Predictions of a model fitted to DFT for materials that may not exist (not calculations)

| Compound | Space group | Functional | Result |
|---|---|---|---|
| FGaO4S | No. 15 | ML-HSE06 | electronic permittivity 2.57 |
| Cu12Na3RbSe8 | No. 35 | ML-r2SCAN | electronic permittivity by r2SCAN 8.5 |
| BaC2O2N2 | Iba2 | ML-r2SCAN | electronic permittivity 3.00 |
| CaI2 (calcium diiodide) | No. 58 | ML-r2SCAN and r2SCAN+rVV10 | electronic permittivity 3.54 |
| BiO5Sr3 | No. 6 | ML-r2SCANh | electronic permittivity 4.17 |
| Y3AgSnSe7 | P63 | ML-r2SCAN | electronic permittivity 8.3 |
| Ba3CrO6Y | No. 167 | ML-HSE06 | electronic permittivity 4.01 |
| B2O5Ti | No. 65 | ML-r2SCAN0 | electronic permittivity 3.61 |
| MgO9TaTi2Y | No. 102 | ML-HSE06 | electronic permittivity 4.72 |
| BaLu2Se4 | No. 63 | ML-r2SCAN | electronic permittivity 6.36 |
| Ba3LiLuN6Si2 | No. 9 | ML-r2SCAN | electronic permittivity 5.41 |
| NaSr3NbO6 | R-3c | ML-r2SCAN | electronic permittivity 3.75 |